Estimated by a model fitted to DFT

formula  functional  remark  work of separation [J/m²]
CaZn2P2 (0001) with an Ag2BaSnSe4 (010) overlayer  ML-predicted r2SCAN+rVV10  -  0.43
P-3m1 Ti2O(01-11) on P-3m1 CaMg2N2(0001)  ML-predicted r2SCAN+rVV10  this method failed a lab check: work of separation  1.19
Fm-3m Ac(111) on Pnma NiGe(101)  ML-predicted r2SCAN+rVV10  -  2.8
Ru2Si (010) with a MgB2 (10-11) overlayer  ML-predicted r2SCAN+rVV10  -  3.55
Os (0001)/Bi2O3 (−101) interface  ML-predicted r2SCAN+rVV10  this method failed a lab check: a work of adhesion's change between two substrates  1.55
CsPbF3 (100) with a TiAl (101) overlayer  ML-predicted r2SCAN+rVV10  this method failed a lab check: work of separation  1.13
NiB (010) with a ScSe (100) overlayer  ML-predicted r2SCAN+rVV10  -  1.67
BaSrTi2O6 (110) [perovskite (100)] with an AgAuF4 (100) overlayer  ML-predicted r2SCAN+rVV10  -  1.12
Ca2SiO4 (100) with a LiPb (10-11) overlayer  ML-predicted r2SCAN+rVV10  this method failed a lab check: work of separation  1.17
InGaSb2 (100) [zincblende (110)] with a Sr2PdO3 (001) overlayer  ML-predicted r2SCAN+rVV10  -  0.46
SrTiN2 (001) with a Cu3TaS4 (100) overlayer  ML-predicted r2SCAN+rVV10  -  1.28
Pt2Ge (10-10) with a NbB2 (11-20) overlayer  ML-predicted r2SCAN+rVV10  -  3.7
Mg (0001) with a Ni2Ge (001) overlayer  ML-predicted r2SCAN+rVV10  -  2.75
MnPt (110) with an YbHg (110) overlayer  ML-predicted r2SCAN+rVV10  -  2.53
ScGe2 (010) with a Nb3Ge (100) overlayer  ML-predicted r2SCAN+rVV10  -  3.47
P63/mmc AlTi4N3(0001) on R-3m RbErS2(0001)  ML-predicted r2SCAN+rVV10  this method failed a lab check: work of separation  0.4
Pnma Ru2Si(001) on Cmcm ScGe(111)  ML-predicted r2SCAN+rVV10  -  3.25
BaHI (001) with a trigonal SiO2 (01-11) overlayer  ML-predicted r2SCAN+rVV10  -  0.56
P-31c Ti3O(0001) on P-3m1 TiTe2(0001)  ML-predicted r2SCAN+rVV10  -  2.13
LaCu2 (10-11) with a Zr5Si3 (10-10) overlayer  ML-predicted r2SCAN+rVV10  -  2.71
rhombohedral Ga2O3 (01-12) with a CdF2 (110) overlayer  ML-predicted r2SCAN+rVV10  -  1.31
hexagonal Co (10-11) with a HfSi (001) overlayer  ML-predicted r2SCAN+rVV10  -  3.45
SrHCl (001) with an In6WO12 (11-20) overlayer  ML-predicted r2SCAN+rVV10  -  0.53
P63/mmc CaIn2P2(10-10) on Cmc21 BaMgF4(010)  ML-predicted r2SCAN+rVV10  -  0.42
LaTe (100) with a Ru2B3 (10-12) overlayer  ML-predicted r2SCAN+rVV10  -  2.45
Pnma Cr3C2(001) on I-4 Zr3Te(100)  ML-predicted r2SCAN+rVV10  -  3.69
SrO2 (001) with a BaMoO3 (100) overlayer  ML-predicted r2SCAN+rVV10  this method failed a lab check: work of separation  1.08
ZnAl2Te4 (100) with a LiZnP (110) overlayer  ML-predicted r2SCAN+rVV10  -  0.25
YNiSb (110) with a cubic C (110) overlayer  ML-predicted r2SCAN+rVV10  -  2.82
Ca4P2O (001) with a TiN (100) overlayer  ML-predicted r2SCAN+rVV10  this method failed a lab check: work of separation  0.78
WC (10-10) with a Ta3B2 (100) overlayer  ML-predicted r2SCAN+rVV10  -  5.27
ZnIn2Se4 (001) with a RuAl (100) overlayer  ML-predicted r2SCAN+rVV10  this method failed a lab check: work of separation  3.14